{"formula": "AgGaZnAlCa", "sg": "Cmc2_1, no. 36", "xc": "ML-r2SCAN", "bulk over shear modulus": 2.22}
{"formula": "SnCo4Hf2Eu5", "sg": "Pmmm, no. 47", "xc": "ML-r2SCAN", "bulk over shear modulus": 1.87}
{"formula": "GePtGa", "sg": "P-62m, no. 189", "xc": "ML-r2SCAN", "bulk over shear modulus": 3.83}
{"formula": "Cr2Pr2C3", "sg": "C2/m, no. 12", "xc": "ML-r2SCAN", "bulk over shear modulus": 2.27}
{"formula": "La4Co3Cu", "sg": "Pmm2", "xc": "ML-r2SCAN", "bulk over shear modulus": 3.47}
{"formula": "W2Sr5N7", "sg": "P-1, no. 2", "xc": "ML-r2SCAN", "bulk over shear modulus": 2.14}
{"formula": "Al4Mn3NiCa2", "sg": "P-4m2, no. 115", "xc": "ML-r2SCAN", "bulk over shear modulus": 1.81}
{"formula": "Nb3LaO9", "sg": "Pnma, no. 62", "xc": "ML-r2SCAN", "bulk over shear modulus": 1.95}
{"formula": "Ni9In3C2", "sg": "P-3m1", "xc": "ML-r2SCAN", "bulk over shear modulus": 2.80}
{"formula": "RhNiSrP2", "sg": "Cm, no. 8", "xc": "ML-r2SCAN", "bulk over shear modulus": 2.29}
{"formula": "Ca2NiSb2", "sg": "C2/m", "xc": "ML-r2SCAN+rVV10", "bulk over shear modulus": 1.85}
{"formula": "Nb2Ta", "sg": "Fmmm, no. 69", "xc": "ML-r2SCAN", "bulk over shear modulus": 4.41}
{"formula": "ordered MgGa0.5Al0.5", "sg": "C2/m, no. 12", "xc": "ML-r2SCAN", "bulk over shear modulus": 1.87}
{"formula": "AlIr6La2P", "sg": "R-3m, no. 166", "xc": "ML-r2SCAN", "bulk over shear modulus": 3.06}
{"formula": "La4IrTe2Tl", "sg": "P2/m, no. 10", "xc": "ML-r2SCAN+rVV10", "bulk over shear modulus": 2.26}
{"formula": "Mg4HgCa3F16", "sg": "Cm, no. 8", "xc": "ML-r2SCAN", "bulk over shear modulus": 2.46}
{"formula": "Li2IrZn3", "sg": "P63/mmc", "xc": "ML-r2SCAN", "bulk over shear modulus": 2.33}
{"formula": "NbLa2O5", "sg": "I4/m, no. 87", "xc": "ML-r2SCAN", "bulk over shear modulus": 2.23}
{"formula": "Ga2Zn5S8", "sg": "P4_2/nmc, no. 137", "xc": "ML-r2SCAN", "bulk over shear modulus": 1.94}
{"formula": "SrZn2F6", "sg": "P-31m", "xc": "ML-r2SCAN", "bulk over shear modulus": 2.81}
{"formula": "Zr2MgYGe2", "sg": "P4mm, no. 99", "xc": "ML-r2SCAN", "bulk over shear modulus": 1.69}
{"formula": "Co6Sn3S2", "sg": "P-3m1", "xc": "ML-r2SCAN", "bulk over shear modulus": 1.77}
{"formula": "BaAl2Se4", "sg": "Cccm", "xc": "ML-r2SCAN+rVV10", "bulk over shear modulus": 1.69}
{"formula": "Au3Pd37Zn3La4", "sg": "Cm, no. 8", "xc": "ML-r2SCAN", "bulk over shear modulus": 3.74}